Surrogate-model predictions

a trigonal SnSe$_2$(0001)/InSe(0001) (P6$_3$/mmc) stack was studied in ML-predicted r2SCAN+rVV10, where its work of separation per unit area equals 0.27 J/m². Within ML-predicted r2SCAN+rVV10, a cubic BaMoO$_3$(110)/hexagonal VB$_2$(10-11) stack is found to have a work of separation per unit area of 1.63 J/m². Within ML-predicted r2SCAN+rVV10, a cubic Mo$_3$Ge(100)/pyrite-type CuS$_2$(100) stack is found to have a work of separation per unit area of 3.1 J/m². Within ML-predicted r2SCAN+rVV10, P-3m1 Ti2O(10-10) on Pbam PbZrO3(011) (remark: this method failed a lab check: work of separation) is found to have a work of separation per unit area of 3.2 J/m². Within ML-predicted r2SCAN+rVV10, a cubic Ca(100)/trigonal B$_2$O$_3$(01-11) stack (remark: this method failed a lab check: work of separation) is found to have a work of separation per unit area of 0.99 J/m². a cubic Rb$_2$O(111)/tetragonal Rb$_2$HgO$_2$(001) stack was studied in ML-predicted r2SCAN+rVV10, where its work of separation per unit area equals 0.35 J/m². a fcc Au(110)/orthorhombic YGe(010) stack was studied in ML-predicted r2SCAN+rVV10, where its work of separation per unit area equals 2.84 J/m². a monoclinic Ta$_6$S(100)/tetragonal MoO$_2$(100) stack was studied in ML-predicted r2SCAN+rVV10, where its work of separation per unit area equals 2.55 J/m². Within ML-predicted r2SCAN+rVV10, P-62m TaN(10-11) on Cmcm ZrTe5(010) is found to have a work of separation per unit area of 0.88 J/m². an orthorhombic Ag$_2$BaSnS$_4$(010)/rhombohedral MgAl$_2$Se$_4$(0001) stack was studied in ML-predicted r2SCAN+rVV10, where its work of separation per unit area equals 0.23 J/m². Within ML-predicted r2SCAN+rVV10, a tetragonal TiAl(110)/cubic Fe$_3$O$_4$(100) stack is found to have a work of separation per unit area of 3.39 J/m². Within ML-predicted r2SCAN+rVV10, a monoclinic Ni$_3$Sn$_4$(100)/hexagonal Mo$_2$GaC(0001) stack is found to have a work of separation per unit area of 3.79 J/m².